- CaPr2Sc2O7 in Cmc21, #36: ML-r²SCAN+rVV10 average electron effective mass 1.25 m_0
- BaCaZn2F8 in P-1: ML-r2SCAN average electron effective mass 0.59 m_0
- La4Gd3ScTe4O24 in P1: ML-r2SCAN average electron effective mass 0.75 m_0
- K2FrCd2F7 in I4/mmm, #139: ML-r2SCAN average electron effective mass 0.50 m_0
- K2CaMnCl6 in C2/m, #12: ML-r²SCAN+U+rVV10 average electron effective mass 4.4 m_0
- CsSb3O8 in Ibam, #72: ML-r2SCAN average electron effective mass 0.35 m_0
- Sn(N2H6)F6·H2O in Pnma, #62: ML-r²SCAN+rVV10 average electron effective mass 0.73 m_0
- SrCe2CoS5 in Pnma, #62: ML-r2SCAN average electron effective mass 7.3 m_0